These calculated values have been blurred a little, so none is exact.

Density functional theory with approximate PBE0 puts the transition level above valence band (0/-1) for a pair made of boron replacing silicon and antisite silicon on the hafnium sublattice (BSi–SiHf) in HfSiO<sub>4</sub> (No. 141) at about 1.9 eV.
The segregation energy (from the interior of InP) obtained with approximate r²SCAN for Ge in place of Al or In at the interface of In0.5Al0.5As on InP(001) (1.43×10¹⁴ per cm²) is about -0.11 eV.
Question: For vacancy-assisted diffusion of substitutional nitrogen on oxygen sites in α-quartz SiO<sub>2</sub> (No. 154, q=+1) (remark: r2SCAN's barrier changed by -0.33 eV from the smaller supercell to the larger, so it may not be converged in the cell's size; In r2SCAN a form with the empty site further from the guest, or the host further rearranged, lies up to 1.1 eV below the lowest compact form; The r2SCAN search in 72 sites also met a path whose top is at only about 3.4 eV), what is the top of the highest hop in which the guest moves in approximate HSE06? Answer: 3.66 eV.
In this work, the conduction offset (film less substrate) for monoclinic TaON (100) covered by orthorhombic BiVO<sub>4</sub> (010) at the approximate r²SCAN+rVV10 with HSE06 band edges level is about -0.9 eV.
The value we adopt for the approximate HSE06+SOC electron barrier from the first layer into the second of the GaAsSb (Sb fraction 0.375)–GaAs heterointerface on a (001) GaAs substrate is about -0.25 eV.
According to approximate r²SCAN+rVV10 with HSE06 band edges, the valence offset (film less substrate) for spinel MgIn<sub>2</sub>S<sub>4</sub> (100) covered by eulytite-type Bi<sub>4</sub>Ge<sub>3</sub>O<sub>12</sub> (100) equals about -0.2 eV.
Based on approximate HSE06, the binding energy (positive if they attract) (between neutral defects) for Ga on Cd's site next to Na on Cd's site in zinc-blende CdTe (F-43m) is estimated at about 1.94 eV.
This section concerns a pair made of carbon replacing silicon and interstitial fluorine (C<sub>Si</sub>–F<sub>i</sub>) in low quartz (SiO<sub>2</sub>) (remark: some electrons of C_Si–F_i(-3) may be the host's own; C_Si–F_i(-3) may not be converged; C_Si–F_i can rearrange into a lower defect; some electrons of C_Si(-2) may be the host's own; the host may rearrange around C_Si(-2); F_i can rearrange into a lower defect), whose binding energy (positive if they attract) (C_Si(-2) + F_i(-1) → C_Si–F_i(-3)) in approximate HSE06 is -0.7 eV.
The approximate r²SCAN number for the migration barrier (along [1 0 0]) of chromium hopping between interstitial positions in ordered ferroelectric ZrHfO<sub>4</sub> (No. 7, q=0, unpaired electrons: 2) (remark: If the spin changes on the way, to 4 unpaired electrons, the barrier in r2SCAN could be as low as 1.94 eV; If the spin changes on the way, to 4 unpaired electrons, the barrier in HSE06 could be as low as 1.79 eV) is about 2.4 eV.
Method: approximate dielectric-dependent hybrid+SOC; property: hole barrier from the first layer into the second; structure: the KSbO<sub>3</sub>–NaTaO<sub>3</sub> heterointerface on a (001) SrTiO<sub>3</sub> substrate; value: about -0.37 eV.
For a Σ13(134) GB in Ir with C_i (site 3) + F_Ir (roomy site) + O_Ir (tight site), the segregation energy per defect expected from approximate r²SCAN (Ansatz, on a learned potential's structure, mesh ang: 24) is -1.11 eV.
With exchange and correlation described by approximate HSE06, the binding energy (positive if they attract) (Mg_Hf(-2) + Si_Hf(-2) → Mg_Hf–Si_Hf(-4)) for a pair made of magnesium replacing hafnium and silicon replacing hafnium (MgHf–SiHf) in ZrHfO<sub>4</sub> (No. 7, alloy in an ordered configuration) (remark: some electrons of Mg_Hf–Si_Hf(-4) may be the host's own; Mg_Hf–Si_Hf(-4) may not be converged; some electrons of Si_Hf(-2) may be the host's own) is about -0.3 eV.
Approximate HSE06 predicts the transition level above valence band (+3/+2) for a pair made of fluorine replacing oxygen and nitrogen replacing oxygen (FO–NO) in sapphire (Al<sub>2</sub>O<sub>3</sub>) to be about 0.33 eV.
